Machine-learning estimates, not calculations

With surrogate r2SCAN+rVV10, we obtain for a Pb(111) coating on δ-MoN-structured MoN(0001) (remark: this method has passed no lab check, and failed one on pairs that react) a work of separation W_sep of 1.38 J m-2.
With surrogate r2SCAN+rVV10, we obtain for the PbFCl-type BaHBr(001)/cubic PbSe(111) interface a work of separation W_sep of 0.2 J m-2.
With surrogate r2SCAN+rVV10, we obtain for the δ-Ni2Si(100)/cubic Mo3Ga(110) interface a work of separation W_sep of 4.49 J m-2.
With surrogate r2SCAN+rVV10, we obtain for the tetragonal PdHg(111)/tetragonal BiOBr(001) interface (remark: this method failed a lab check: work of separation) a work of separation W_sep of 0.57 J m-2.
Calculations on I4/mcm W2B(101) on Pnma CaTiO3(001) with surrogate r2SCAN+rVV10 (remark: this method failed a lab check: work of separation) yield a work of separation W_sep of 2.31 J m-2.
With surrogate r2SCAN+rVV10, we obtain for the cubic BaSnO3(100)/tetragonal InGaP2(100) [zincblende (110)] interface a work of separation W_sep of 1.12 J m-2.
Calculations on the delafossite PtCoO2(0001)/tetragonal Zr5Te4(110) interface with surrogate r2SCAN+rVV10 yield a work of separation W_sep of 3.47 J m-2.
Calculations on R-3m LiCoO2(10-14) on I4mm Pb2ZrTiO6(100) [perovskite (110)] with surrogate r2SCAN+rVV10 yield a work of separation W_sep of 0.99 J m-2.
With surrogate r2SCAN+rVV10, we obtain for I41/amd Sn(100) on I41/amd ScPO4(100) (remark: this method failed a lab check: work of separation) a work of separation W_sep of 0.4 J m-2.
Calculations on the TiSi2(010) (Fddd)/tetragonal PdHg(110) interface with surrogate r2SCAN+rVV10 yield a work of separation W_sep of 2.33 J m-2.
Calculations on Fm-3m Co2FeAl(110) on Fd-3m LaRu2(100) with surrogate r2SCAN+rVV10 yield a work of separation W_sep of 3.52 J m-2.
With surrogate r2SCAN+rVV10, we obtain for the tetragonal Nb5Te4(110)/B2 VTc(111) interface a work of separation W_sep of 2.3 J m-2.
With surrogate r2SCAN+rVV10, we obtain for the L12 NbIr3(100)/tetragonal AgIn5Se8(001) interface (remark: this method failed a lab check: work of separation) a work of separation W_sep of 2.35 J m-2.
Calculations on P63/mmc Be(10-10) on R-3m PtTe(0001) with surrogate r2SCAN+rVV10 yield a work of separation W_sep of 1.1 J m-2.
Calculations on the orthorhombic LiB3O5(100)/ferroelectric orthorhombic HfO2(110) interface with surrogate r2SCAN+rVV10 yield a work of separation W_sep of 1.65 J m-2.
Calculations on the tetragonal AgTcO4(001)/tetragonal Sr2ZnN2(001) interface with surrogate r2SCAN+rVV10 yield a work of separation W_sep of 1.1 J m-2.